Learned estimates of DFT results for materials that may not exist.

With ML-r2SCAN+rVV10, we obtain for the FeB-type TiSi(110)–Bi(0001) interface (remark: this method failed a lab check) a work of separation of 0.83 J/m².

With ML-r2SCAN+rVV10, we obtain for the rutile-type SnO2(100)–Zn(0001) interface (remark: this method failed a lab check) a work of separation of 0.72 J/m².

With ML-r2SCAN+rVV10, we obtain for the Al2O3(01−12) (corundum type)–Rh(001) interface (remark: this method failed a lab check) a work of separation of 1.73 J/m².

With ML-r2SCAN+rVV10, we obtain for the orthorhombic perovskite-type LaGaO3(120)–Al(001) interface (remark: this method failed a lab check) a work of separation of 1.43 J/m².